The ML-estimated Debye temperature θ_D of Co₂RbAs₂ (I4/mmm, #139) is 200 K at ambient temperature.
The ML-estimated fundamental band gap of CuIn₀.₆₁Al₀.₃₉Te₂ is 1.11 electron volts at ambient temperature.
The ML-estimated fundamental band gap of CuGa₀.₁₄In₀.₈₆Te₂ is 1.30 electron volts at ambient temperature.
The ML-estimated fundamental band gap of NbK₃O₄ is 5.06 electron volts at ambient temperature.
The ML-estimated Debye temperature θ_D of CeAl2Ge2 is 280 K at ambient temperature.
The ML-estimated cell parameter a of Au₃Y₂ (I4̄3d, #220) is 5.69 Å at ambient temperature.
The ML-estimated effective mass of electrons of NaAl5Se8 is 0.63 m₀ at ambient temperature.
The ML-estimated fundamental band gap of Bi₁.₈Y₀.₂O₃ is 3.49 electron volts at ambient temperature.